Task: estimate the ML-r2SCAN result for Ca2YPO6 (space group P21/c).
Answer: static dielectric constant ε_0 17.7

Task: estimate the ML-r2SCAN and PBEsol+U result for InCr3Te3 (space group P63/m).
Answer: static dielectric constant ε_0 28.5

Task: estimate the ML-r2SCAN+U and HSE06 result for Mn2(IrO4)Cl (space group Pna21).
Answer: static dielectric constant ε_0 12.6

Task: estimate the ML-r2SCAN result for LiGaO2 (space group Ia-3d, no. 230).
Answer: static dielectric constant ε_0 6.9

Task: estimate the ML-r2SCAN+rVV10 and PBEsol result for CeNd3Tl7Te4Se6 (space group I-4, no. 82).
Answer: static dielectric constant ε_0 29.6

Q: What does ML-r2SCANh give for Al3Co2Cu5Hg10S20 (space group I-42m, no. 121)?
A: The static dielectric constant ε_0 is 15.9.

Q: What does ML-r2SCAN and r2SCAN+rVV10 give for YAlAs2 (space group I-42d, no. 122)?
A: The static dielectric constant ε_0 is 16.6.

Task: estimate the ML-r2SCAN and r2SCAN+rVV10 result for BeMo3Se4 (space group P1).
Answer: static dielectric constant ε_0 13.9

Q: What does ML-r2SCAN and r2SCAN+rVV10 give for Ba12Sr4Ge4Te15S5 (space group I4, no. 79)?
A: The static dielectric constant ε_0 is 22.4.

Q: What does ML-r2SCAN and r2SCAN+rVV10 give for AgMgCl3 (space group R-3, no. 148)?
A: The static dielectric constant ε_0 is 6.7.

Task: estimate the ML-r2SCAN and r2SCAN+rVV10 result for YNaTe2 (space group P-42_1m, no. 113).
Answer: static dielectric constant ε_0 14.4

Q: What does ML-r2SCAN and HSE06 give for LaPdF6 (space group P-1, no. 2)?
A: The static dielectric constant ε_0 is 9.5.

Q: What does ML-r2SCAN give for MgAl3SiN5 (space group P2_1, no. 4)?
A: The static dielectric constant ε_0 is 8.2.

Task: estimate the ML-r2SCAN result for BaZnOS (space group Cmcm, no. 63).
Answer: static dielectric constant ε_0 16.7

Q: What does ML-r2SCAN+U and HSE06 give for CrVO4 (space group Cmm2)?
A: The static dielectric constant ε_0 is 38.2.

Task: estimate the ML-r2SCAN and r2SCAN+rVV10 result for As2GeO6 (space group I-4, no. 82).
Answer: static dielectric constant ε_0 6.33